Within ML-r2SCAN, a-Al$_2$O$_3$ covered by Ti$_3$Sn (remark: a learned potential made the glass) is found to have an unrelaxed work of separation of 1.63 J m⁻². Within ML-r2SCAN, MnRuGa2 (space group P4/mmm) is found to have a shear elastic modulus of 78 GPa. As$_{2}$K$_{2}$O$_{8}$RbSm(0001) (space group P$\bar{3}$m1) was studied in ML-r2SCAN (remark: 4f levels left out), where its IP equals 5.96 eV. Sc$_2$O$_2$S (space group P6$_3$/mmc, No. 194) was studied in ML-r2SCAN, where its isotropic average of the lattice thermal conductivity tensor at room temperature without isotopic disorder (phonon Boltzmann equation, r2SCAN meta-GGA) equals 15.6 W/(m·K). The (113) surface of Pd9Ag2Sb (space group P4/mmm) was studied in ML-r2SCAN, where its E$_{surf}$ equals 1.33 J m⁻². Within ML-r2SCAN, ordered BaAc$_2$Mg$_{0.5}$Zn$_{0.5}$O$_5$ (space group C2, No. 5) is found to have a hole effective mass m$_h$* of 1.93 mₑ. the CdMgSe (Cd fraction 0.25)/CdMgSe (Cd fraction 0.1875) heterojunction (substrate: In$_{0.25}$Al$_{0.75}$As(001)) was studied in ML-HSE06 with spin–orbit coupling (remark: this method failed a lab check), where its conduction-band offset (second layer minus the first layer) equals 0.08 eV. Tl on Ba's site in Ba2MgAs2 (space group Cmc21) was studied in ML-r2SCAN+rVV10 with HSE06 band edges (remark: further charges may be stable), where its (-1/0) CTL above the VBM equals 0.48 eV. Within ML-DD-RSH-CAM, W on Nb's site in Ag3NbS4 (space group P-43m) (remark: further charges may be stable) is found to have a (0/+1) CTL above the VBM of 1.50 eV. Eu$_2$In$_7$Si (space group C2/m, No. 12) was studied in ML-r2SCAN, where its bulk modulus B equals 45.3 GPa. Within ML-HSE06 with spin–orbit coupling, GaAs/In0.8125Al0.1875As on GaAs(001) (remark: this method failed a lab check) is found to have a conduction-band offset (second layer minus the first layer) of -0.32 eV. Sn3WO6 (space group I-43m) was studied in ML-r2SCAN0, where its electronic part of the relative permittivity (ε$_{el}$) equals 4.58. the K$_{0.5}$Ag$_{0.5}$TaO$_3$/PbTiO$_3$ heterojunction (substrate: LSAT(001)) was studied in an ML model of a dielectric-dependent hybrid with spin–orbit coupling (remark: this method failed a lab check), where its valence-band offset (first layer minus the second layer) equals -0.85 eV. Within ML-r2SCAN, Hf$_2$ZrTiMoC$_5$ (space group P6$_3$mc, No. 186) is found to have a shear elastic modulus of 194 GPa. Zr$_2$MoNi (space group Fm$\bar{3}$m, No. 225) was studied in ML-PBEsol, where its E$_{form}$ equals -0.19 eV atom⁻¹. Within ML-HSE06, Y$_3$RuO$_7$ (space group C222$_1$, No. 20) is found to have a predicted band-gap energy of 2.28 eV. Within ML-r2SCAN with HSE06's shift, amorphous Fe61B39 oxynitride with 13% N (remark: a learned potential made the glass; this method failed a lab check) is found to have a predicted Tauc gap of 3.90 eV. Within ML-r2SCAN and r2SCAN+rVV10, MnGa$_2$Se$_4$ (space group P$\bar{4}$2m, No. 111) is found to have a total (electronic + ionic) dielectric constant of 9.8. Within ML-r2SCAN, CaAg on ZnO(0001) is found to have a specific interfacial energy of -2.39 J m⁻². Within ML-BEEF-vdW, on RPBE's structures, the Pd$_8$AgBi$_2$(100) surface (space group C2/m, No. 12) is found to have an adsorption energy ΔE_H calculated with the BEEF-vdW functional of -0.19 eV. Within ML-r2SCAN, amorphous Ca-Mg-Zn-Zr alloy (24 at.% Mg, 19 at.% Zn and 13 at.% Zr, balance Ca) (remark: a learned potential made the glass) is found to have a ΔE$_{form}$ of 0.04 eV atom⁻¹. Within ML-r2SCAN, RuIn3 (space group P42/mnm) is found to have a total (electronic + ionic) dielectric constant of 36.1. C$_6$H$_9$NS$_6$ (space group Cc, No. 9) was studied in ML-r2SCAN+rVV10, where its bulk modulus B equals 10.9 GPa. FeSb2O6 (space group C2/m) was studied in ML-r2SCAN+U (remark: without LO-TO splitting), where its highest phonon wavenumber at q = 0 (without LO–TO splitting) equals 702 cm-1. Within ML-r2SCAN, CsPO$_2$N$_2$H$_4$ (space group P4$_3$2$_1$2, No. 96) is found to have a total (electronic + ionic) dielectric constant of 5.64. Within ML-r2SCAN, Hf$_3$Pb$_2$CN (space group P2$_1$/m, No. 11) is found to have a bulk modulus B of 67 GPa. Within ML-r2SCAN, SrFe$_3$Si$_2$ (space group P6/mmm, No. 191) is found to have an ω$_p$ of 2.01 eV. CuNiAsS$_2$ (space group Cmc2$_1$, No. 36) was studied in ML-r2SCAN, where its predicted band-gap energy equals 0.00 eV. Within ML-r2SCAN, SrNiIr$_3$Cl (space group P6$_3$/mmc, No. 194) is found to have an ω$_p$ of 3.15 eV. a-SiB$_{3.545}$ (mass density 2.342 g cm⁻³) was studied in ML-r2SCAN+rVV10 (remark: a learned potential made the glass), where its Young's modulus equals 227 GPa. a-S-Se-Si (19 at.% Se and 14 at.% Si, balance S) was studied in an ML model of a learned potential, where its mass density ρ$_m$ equals 2.23 g/cc. P63/m Si3N4(10-10) on R-3m KErTe2(10-14) was studied in ML-r2SCAN+rVV10 with HSE06 band edges (remark: 4f levels left out), where its valence-band offset (film minus the substrate) equals -1.89 eV.